Crystal; Theory; Remark; Result
Al₃Sc(111)/S-ended Ti₂SC(0001); ML-r2SCAN+rVV10; this method failed a lab check; work of separation 1.9 J/m²
crystalline Be3Zn on amorphous HfO2 with 2 O/nm² between them; ML-r²SCAN; "a learned potential made the glass; this method failed a lab check"; effective work function 3.6 eV